Formula & Space group & System & Method & Remark & Result \\
\hline
BAl4Sb5 & Imm2 & interstitial Al & ML-r2SCAN+rVV10 with HSE06 band edges & further charges may be stable & ε(+/0) − E_v 1.26 eV \\
amorphous SiO2/HfO2 stack with an oxide layer whose cations are 50% dysprosium and 50% lutetium & - & - & ML-r²SCAN & a learned potential made the glass; this method failed a lab check; the HfO2 is largely crystalline & threshold voltage shift -0.309 V \\
Bi2 O9 Pa1 Ti1 Tm1 & P21 & - & ML-HSEsol & - & static dielectric constant 40.5 \\
S0.65Si0.22Te0.13 glass & - & - & ML-r2SCAN+D3 & a learned potential made the glass & formation energy per atom -0.42 eV/atom \\
Br1 Li1 O2 Po1 & P21/m & - & ML-r²SCAN & - & elastic shear modulus 19.2 GPa \\
Fe3 N8 Sr8(20-1) surface & C2/m & - & ML-r²SCAN & - & DFT-r2SCAN adsorption energy of atomic hydrogen -0.91 eV \\
B1 Ca2 H1 N2 & Pnma & - & ML-r²SCAN & - & elastic shear modulus 29.9 GPa \\
Cs2RbSn3Sb3Te9 & P21 & - & ML-HSE & - & predicted energy band gap 1.10 eV \\
Te0.52La0.31Si0.17O1.85 glass & - & - & ML-r²SCAN & a learned potential made the glass & DC dielectric constant 16.3 \\
In3 K9 Mg5 Os2 Sn11 Zr2 & P212121 & - & ML-HSEsol & - & ΔH_f -0.25 eV/atom \\
Co2 Mg1 Nb2 Rh2 Zn1 & P-4m2 & - & ML-r²SCAN & - & ΔH_f -0.37 eV/atom \\
As10 Cs13 In6 Nb2 & P-1 & - & ML-r2SCAN+rVV10 & - & conduction-band effective mass 4.0 m0 \\
Cr2VTe4 & C2/m & - & ML-r²SCAN & - & elastic shear modulus 33.4 GPa \\
Mo2 Rb3 Se13 W2 & Amm2 & Mo–W antisite pair, charge: 0 & ML-r2SCAN+rVV10 & - & formation energy of a close antisite pair 0.01 eV \\
Al2 Sr1 Te4 & I4/m & substitutional yttrium on the strontium site & ML-HSE & further charges may be stable & ε(+/0) − E_v 1.94 eV \\
Si0.88Sr0.12O1.88 glass & - & - & an ML model of a learned potential & - & ρ 2.48 g cm⁻³ \\